ML estimates for known or invented materials.

Compound; Space group; System; Method; Remark; Result
amorphous As17Sb18Ge18Te38Se9; -; -; ML-r²SCAN+D3; a learned potential made the glass; formation energy 0.03 eV/atom
Ge3SnO8; #2; neutral vacant Ge site, Ge-rich; ML-r2SCAN meta-GGA; -; formation energy 10.69 eV